Estimates for ideal, clean interfaces

| compound | functional | remark | work of separation [J/m²] |
|---|---|---|---|
| Pd$_{3}$S(111) grown on GeSe(100) | ML-predicted r2SCAN+rVV10 | this method failed a lab check: work of separation | 1.6 |
| I4/m Nb21S8(110) on I4/mmm ZrH2(101) | ML-predicted r2SCAN+rVV10 | - | 2.9 |
| MnGa(001) grown on AgInS$_{2}$(101) | ML-predicted r2SCAN+rVV10 | this method failed a lab check: work of separation | 2.2 |
| Nb$_{4}$AlC$_{3}$(0001) grown on CoGe$_{2}$(201) | ML-predicted r2SCAN+rVV10 | - | 4.2 |
| ZrGe$_{2}$(010) grown on hexagonal La(0001) | ML-predicted r2SCAN+rVV10 | - | 3.1 |
| BeO(10$\bar{1}$0) grown on Ag$_{2}$ZnSnS$_{4}$(110) | ML-predicted r2SCAN+rVV10 | - | 0.4 |
| C2/m Pt3Si(11-1) on P21/c MoO2(100) | ML-predicted r2SCAN+rVV10 | - | 2.3 |
| CaI$_{2}$(0001) grown on tetragonal BaTiO$_{3}$(110) | ML-predicted r2SCAN+rVV10 | - | 0.3 |